B1 Ba1 Hf1 O6 V1 [C2/m, no. 12]
functional: ML-r2SCAN
F_vib(1000 K): -199 meV/atom

FrBa4B3O [I4/mcm]
functional: ML-r²SCAN+rVV10
F_vib(1000 K): -428 meV/atom